Machine-learning estimates, not calculations

| formula | theory | remark | result |
|---|---|---|---|
| beryllium oxide (11-20) [P63mc] on a barium hexafluorogermanate (11-20) [R-3m] substrate | ML-r²SCAN+rVV10 | - | work per unit area to separate the interface into two free surfaces 0.38 J/m² |
| interface between copper(001) and Mg-terminated magnesium diboride (0001) | ML-r²SCAN+rVV10 | this method has passed no lab check, and failed one on pairs that react | reversible work per unit area to separate the interface into two free surfaces 2.87 J/m² |
| interface between platinum(001) and vanadium disilicide (0001) | ML-r²SCAN+rVV10 | this method has passed no lab check, and failed one on pairs that react | reversible work per unit area to separate the interface into two free surfaces 5.04 J/m² |
| SrPd5(0001) [P6/mmm] on a pentamolybdenum trisilicide (101) [I4/mcm] substrate | ML-r²SCAN+rVV10 | - | work per unit area to separate the interface into two free surfaces 4.2 J/m² |
| LiPb(10-11) [R-3m] on a lead titanate (100) [Pm-3m] substrate | ML-r²SCAN+rVV10 | this method failed a lab check: work of separation | work per unit area to separate the interface into two free surfaces 1.75 J/m² |
| AlInP2(100) [P-4m2] [zincblende (110)] on a Ca3SiO(001) [Pnma] substrate | ML-r²SCAN+rVV10 | - | work per unit area to separate the interface into two free surfaces 1.35 J/m² |
| tantalum nitride (10-11) [P-62m] on a tantalum(110) [Im-3m] substrate | ML-r²SCAN+rVV10 | - | work per unit area to separate the interface into two free surfaces 4.42 J/m² |
| Na2PtO2(011) [Immm] on a tin dioxide (110) [P42/mnm] substrate | ML-r²SCAN+rVV10 | - | work per unit area to separate the interface into two free surfaces 0.97 J/m² |
| YIr2(110) [Fd-3m] on a hafnium oxide (010) [Pbca] substrate | ML-r²SCAN+rVV10 | this method failed a lab check: work of separation | work per unit area to separate the interface into two free surfaces 1.87 J/m² |
| SnF3(110) [Fm-3m] on a RbErS2(10-14) [R-3m] substrate | ML-r²SCAN+rVV10 | - | work per unit area to separate the interface into two free surfaces 0.61 J/m² |
| barium zincate (10-10) [P3121] on a palladium tetrafluoride (110) [Fdd2] substrate | ML-r²SCAN+rVV10 | - | work per unit area to separate the interface into two free surfaces 2.91 J/m² |
| interface between calcium(001) and ruthenium diboride (210) | ML-r²SCAN+rVV10 | this method has passed no lab check, and failed one on pairs that react | reversible work per unit area to separate the interface into two free surfaces 2.48 J/m² |
| Ti2AlC(0001) [P63/mmc] on a barium fluoride (111) [Fm-3m] substrate | ML-r²SCAN+rVV10 | this method failed a lab check: work of separation | work per unit area to separate the interface into two free surfaces 1.17 J/m² |
| scandium trialuminide (100) [Pm-3m] on a Nb3Pt(100) [Pm-3n] substrate | ML-r²SCAN+rVV10 | - | work per unit area to separate the interface into two free surfaces 3.81 J/m² |
| zirconium nitride (100) [Fm-3m] on a Nb4N5(001) [I4/m] substrate | ML-r²SCAN+rVV10 | - | work per unit area to separate the interface into two free surfaces 2.63 J/m² |
| RbTbSe2(10-14) [R-3m] on a lead telluride (110) [Fm-3m] substrate | ML-r²SCAN+rVV10 | - | work per unit area to separate the interface into two free surfaces 0.43 J/m² |